Rough figures, taken from calculations and perturbed at random

β-Ga2O3, C-Ga pair (C_O–Ga_i) by approximate HSE06 hybrid DFT (remark: C_O–Ga_i(+6) may not be converged) → binding energy (positive if they attract) (C_O(+3) + Ga_i(+3) → C_O–Ga_i(+6)) -1.63 eV
molybdenite (MoS2) [P6_3/mmc, no. 194], sulfur divacancy (v_S–v_S) by approximate HSE06 hybrid DFT → binding energy (positive if they attract) (v_S(-1) + v_S(0) → v_S–v_S(-1)) 0.06 eV
GaAs, O-Si pair (O_As–Si_Ga) by approximate HSE06 hybrid DFT → binding energy (positive if they attract) (O_As(+1) + Si_Ga(+1) → O_As–Si_Ga(+2)) -0.23 eV
HfO2 [Pca21], vacancy of Hf next to interstitial H by approximate HSE06 hybrid DFT (remark: v_Hf can rearrange into a lower defect) → binding energy (positive if they attract) (v_Hf(-2) + H_i(+1) → v_Hf–H_i(-1)) 1.81 eV
baddeleyite (ZrO2), Cl-Hf pair (Cl_O–Hf_Zr) by approximate HSE06 hybrid DFT → binding energy (positive if they attract) (between neutral defects) 0.23 eV
rhombohedral AlLaO3 [R-3c, no. 167], Hf-Sr pair (Hf_Al–Sr_La) by approximate HSE06 hybrid DFT → binding energy (positive if they attract) (Hf_Al(+1) + Sr_La(-1) → Hf_Al–Sr_La(0)) 0.36 eV
hexagonal BN, C-H pair (C_B–H_i) by approximate HSE06 hybrid DFT → binding energy (positive if they attract) (C_B(+1) + H_i(+1) → C_B–H_i(+2)) -0.82 eV
4H-SiC, S-C pair (S_C–C_i) by approximate HSE06 hybrid DFT (remark: S_C–C_i(-1) has rearranged away from the named sites) → binding energy (positive if they attract) (Fermi level at the conduction band's bottom) 2.09 eV
HfSiO4 [I41/amd], F on O's site next to a vacancy of Si by approximate HSE06 hybrid DFT (remark: F_O–v_Si(+1) can rearrange into a lower defect; the host may rearrange around F_O–v_Si(+1); F_O–v_Si can rearrange into a lower defect; v_Si(0) can rearrange into a lower defect; v_Si can rearrange into a lower defect) → binding energy (positive if they attract) (F_O(+1) + v_Si(0) → F_O–v_Si(+1)) 2.19 eV
InP, Cd-H pair (Cd_In–H_i) by approximate HSE06 hybrid DFT → binding energy (positive if they attract) (Fermi level at the valence band's top) 0.66 eV
α-quartz SiO2 [P3221], Zr on Si's site next to a vacancy of Si by approximate HSE06 hybrid DFT (remark: Zr_Si–v_Si can rearrange into a lower defect) → binding energy (positive if they attract) (between neutral defects) 2.7 eV
wurtzite AlN [P63mc], Be on Al's site next to Ca on Al's site by approximate HSE06 hybrid DFT → binding energy (positive if they attract) (Be_Al(0) + Ca_Al(0) → Be_Al–Ca_Al(0)) 0.33 eV
GaN, vacancy-F pair (v_Ga–F_i) by approximate HSE06 hybrid DFT (remark: v_Ga–F_i can rearrange into a lower defect; F_i can rearrange into a lower defect) → binding energy (positive if they attract) (v_Ga(0) + F_i(+1) → v_Ga–F_i(+1)) 3.24 eV